1. rhombohedral HgMn4MgSe6 in R3m, No. 160: ML-r2SCAN and r2SCAN+rVV10 electronic contribution to the dielectric constant 6.36
2. rhombohedral chromium antimony triselenide in R3m, No. 160, Ga_Cr: ML-r2SCAN+rVV10 with HSE06 band edges (remark: further charges may be stable) trap level Et − Ev (1−/0) 0.51 eV
3. (001)-oriented monoclinic Zn4ErY2 surface in C2/m, No. 12: ML-DFT-r2SCAN surface energy per unit area 1.12 J/m2
4. rutile-type GeO2(101)–In(101) interface: ML-r2SCAN+rVV10 (remark: this method failed a lab check) separation work 1.05 J/m2
5. MgRh on O-terminated diamond(001): ML-DFT-r2SCAN interfacial energy -3.82 J/m2
6. (001)-oriented orthorhombic YBa3Sb3 surface in Pnma, No. 62: ML-r2SCAN+rVV10 surface energy per unit area 0.53 J/m2
7. amorphous Nb0.9Ti0.1O2.45 on monolayer WS2: ML-r2SCAN with hybrid band edges (remark: a learned potential made the glass; this method failed a lab check) conduction band discontinuity (barrier for electrons) -0.08 eV
8. amorphous Sc59As23Sr18 oxide: an ML model of a learned potential ρ_mass 4.01 g cm⁻³
9. monoclinic AgYCa2S4 in P2/m, No. 10: ML-DFT-r2SCAN hole effective mass 0.81 m0
10. Au(111) (Fm-3m)/CuAlSe2(101) (I-42d) interface, fit 3: ML-r2SCAN+rVV10 with HSE06 band edges (remark: this method failed a lab check) Ec − EF at the interface 1.37 eV
11. monoclinic Sr2TeBr in P21/m, No. 11: ML-DFT-HSE06 predicted electronic band gap 0.00 eV
12. junction between ZnO and In0.25Al0.75N, pseudomorphic on AlN(0001): ML-HSE06 with spin–orbit coupling (remark: this method failed a lab check) band offset CBM(In0.25Al0.75N) − CBM(ZnO) 0.41 eV